{"compound": "Ca3La2Ni7", "space_group": "R3m, #160", "system": "neutral Ni vacancy (V_Ni), Ni-rich regime", "method": "ML-r2SCAN", "formation energy [eV]": 0.65}
{"compound": "Fr2KRb9Na4Tl2F18", "space_group": "C2/m, #12", "system": "neutral Tl vacancy (V_Tl), Tl-rich regime", "method": "ML-r2SCAN", "formation energy [eV]": 2.52}
{"compound": "KGaSi", "space_group": "P-6m2", "system": "neutral Ga vacancy, Ga-rich", "method": "ML-r2SCAN", "formation energy [eV]": 1.94}
{"compound": "CuNiMn2O4", "space_group": "I-42m", "system": "neutral Cu vacancy, Cu-rich", "method": "ML-r2SCAN", "formation energy [eV]": 0.31}
{"compound": "Li4Ca9La3Zr16N32", "space_group": "R-3m, #166", "system": "neutral N vacancy (V_N), N-rich regime", "method": "ML-r2SCAN", "formation energy [eV]": -0.07}
{"compound": "La5PtGa2", "space_group": "P3121", "system": "neutral La vacancy, La-rich", "method": "ML-r2SCAN", "formation energy [eV]": 1.57}
{"compound": "Sc2Te2Se", "space_group": "R-3m, #166", "system": "neutral Se vacancy (V_Se), Se-rich regime", "method": "ML-r²SCAN+rVV10", "formation energy [eV]": 4.56}
{"compound": "Y2NiN", "space_group": "Cmcm, #63", "system": "neutral N vacancy (V_N), N-rich regime", "method": "ML-r2SCAN", "formation energy [eV]": 3.85}
{"compound": "HfCrP", "space_group": "Pnma", "system": "neutral P vacancy, P-rich", "method": "ML-r2SCAN", "formation energy [eV]": 4.46}
{"compound": "Ba4U3Ga5Au", "space_group": "P21/m, #11", "system": "neutral Ba vacancy (V_Ba), Ba-rich regime", "method": "ML-r2SCAN", "formation energy [eV]": 1.72}
{"compound": "Li3BaSb2", "space_group": "C2/m, #12", "system": "neutral Ba vacancy (V_Ba), Ba-rich regime", "method": "ML-r²SCAN+rVV10", "formation energy [eV]": 4.08}
{"compound": "Sc2TeS2", "space_group": "Fdd2, #43", "system": "neutral Sc vacancy (V_Sc), Sc-rich regime", "method": "ML-r²SCAN+rVV10", "formation energy [eV]": 6.47}
{"compound": "GdBi12O20", "space_group": "I23", "system": "neutral O vacancy, O-rich", "method": "ML-r2SCAN", "formation energy [eV]": -0.02}
{"compound": "Hf2O(PO4)2", "space_group": "Cmce", "system": "neutral O vacancy, O-rich", "method": "ML-r2SCAN", "formation energy [eV]": 4.73}
{"compound": "Y3TiPd12", "space_group": "P4/mmm, #123", "system": "neutral Ti vacancy (V_Ti), Ti-rich regime", "method": "ML-r2SCAN", "formation energy [eV]": 3.91}
{"compound": "TlCoZrS3", "space_group": "P21/m, #11", "system": "neutral S vacancy (V_S), S-rich regime", "method": "ML-r²SCAN+rVV10", "formation energy [eV]": 3.16}